# Values estimated by a neural network for possibly hypothetical materials (not first-principles results)

[ML-DFT-r2SCAN] Ag₁₀Au₂F₁₉Rb₂Ta in C2: shear modulus = 8.1 GPa
[ML-r2SCAN with HSE06's shift] non-crystalline Al₂O₃–Ta₂O₅–ZrO₂ (38.8 mol% Al₂O₃, 26.4 mol% Ta₂O₅, 34.7 mol% ZrO₂) (remark: a learned potential made the glass; this method failed a lab check): estimated Tauc gap = 4.96 eV
[ML-DFT-r2SCAN] BP(110)/Ti₅Si₃ interface: interface energy = 1.17 J/m²
[ML-DFT-r2SCAN] non-crystalline La₂O₃–Al₂O₃–SiO₂ (54.5 mol% La₂O₃, 24.1 mol% Al₂O₃, 21.4 mol% SiO₂) (remark: a learned potential made the glass): estimated gap with tail states = 4.15 eV
[ML-r2SCAN+rVV10] MgO₈Y₂ in P1 (remark: without LO-TO splitting): highest zone-center phonon = 1077 cm-1
[ML-r2SCAN+rVV10 with HSE06 band edges] Ti₂AlC(0001)/MgO(100) interface, lattice match 2 (remark: this method failed a lab check): electron barrier = 2.38 eV
[ML-r2SCAN+rVV10 with HSE06 band edges] Nb₂Se₃(101̄)/Ca₄As₂O(001) interface (remark: this method failed a lab check): electron barrier = 1.57 eV
[ML-r2SCAN on a learned potential's paths] CoMn₂S₄Sr in I4̄2m, migration of the manganese vacancy, ion charge: 1, path: the easiest: migration barrier = 0.79 eV
[ML-r2SCAN+rVV10 with HSE06 band edges] Al₃Sc(111) deposited on ilmenite-structured ZnTiO₃(0001): electron barrier = 1.04 eV
[ML-r2SCAN on a learned potential's paths] In3AlO6 in Ia-3, O migration by the vacancy mechanism, charge: -2, path: the easiest: migration barrier = 0.90 eV
[ML-r2SCAN+rVV10] non-crystalline Si₅₆N₂₉H₈O₇ (mass density 1.570 g cm⁻³) (remark: a learned potential made the glass): Young's modulus = 53 GPa
[ML-DFT-r2SCAN] a-ZrO₂ with a Tl₃Ir overlayer (remark: a learned potential made the glass): unrelaxed work of separation = 0.33 J/m²
[ML-r2SCAN+rVV10 with HSE06 band edges] film of Sc₂Se₃(001) on Sr₃SiO₅(101): valence offset (film less substrate) = 1.90 eV
[ML-DFT-r2SCAN] AuNiPd in Cmcm: formation energy = 0.01 eV/atom
[ML-r2SCAN+U] Ca₂HfO₄ in I4/mmm: bulk modulus = 141 GPa
[ML-DFT-r2SCAN] NiSi2 on AlGaSb2(110): interface energy = 0.83 J/m²
[ML-DFT-r2SCAN] a-HfO₂ with an AuBa overlayer (remark: a learned potential made the glass): unrelaxed work of separation = 1.93 J/m²
[ML-DFT-HSE06] CrHS₂ in Pnma: estimated band gap = 2.02 eV
[ML-r2SCAN with HSE06's shift] non-crystalline Hf₀.₆₂Si₀.₃₈O₀.₆₅N₀.₉ (remark: a learned potential made the glass; this method failed a lab check): estimated Tauc gap = 3.56 eV
[an ML model of the study of a defect (r2SCAN, against HSE06's band edges)] AgPbInF6 in P42nm, F vacancy (remark: further charges may be stable): defect's formation energy in mid-gap, under the growth that favours it = 1.65 eV
[an ML model of a learned potential] non-crystalline Al₂O₃–Y₂O₃–SiO₂ (35.4 mol% Al₂O₃, 22 mol% Y₂O₃, 42.5 mol% SiO₂): density = 3.44 g/cm³
[ML-DFT-r2SCAN] In₂Mg₃Sn₃ in C2: plasma frequency = 5.60 eV
[ML-DFT-HSE06] MoNa₃Nb₃O₁₂ in R3̄, sodium vacancy defect (v_Na) (remark: further charges may be stable): transition level above valence band (0/-1) = 0.89 eV
[ML-DFT-r2SCAN] Ge₂Ni₃Zn in P6/mmm: estimated band gap = 0.00 eV
[ML-DFT-r2SCAN] VSr6Zn in Cm, (31-1) surface: adsorption energy of S by r2SCAN = -3.40 eV
[ML-DFT-r2SCAN] Ag₂KPS₄(100) slab in I4̄2m: surface energy = 0.23 J/m2
[an ML model of a dielectric-dependent hybrid + spin-orbit coupling] SrTiO₃/Sr₀.₅Pb₀.₅SnO₃ heterojunction on BiSc₀.₇₅In₀.₂₅O₃(001) (remark: this method failed a lab check): hole barrier from the first layer into the second = -0.11 eV
[ML-r2SCAN+rVV10 with HSE06 band edges] CaYAgTe3 in P21/m, Ag on Ca's site, in the growth that favours it most (remark: further charges may be stable): formation energy with Fermi level in mid gap = 0.45 eV
[ML-DFT-r2SCAN] a-HfO₂ with a Mo₃Ca overlayer (remark: a learned potential made the glass): unrelaxed work of separation = 2.66 J/m²
[an ML model of the study of adsorption in HSE06 (starting from r2SCAN's structures)] AlNTh₂(101̄0) slab in P6₃/mmc: adsorption energy of H by HSE06 = -0.79 eV
[ML-DFT-r2SCAN] GaGe₁₃Mg₄N₂₁ in P6₃/mmc: mean linear thermal expansion at 300 K = 3.9 ppm/K
[ML-r2SCAN+rVV10] monolayer MoSSe (Se side down) on Ti(10-10): unrelaxed work of separation = 2.78 J/m²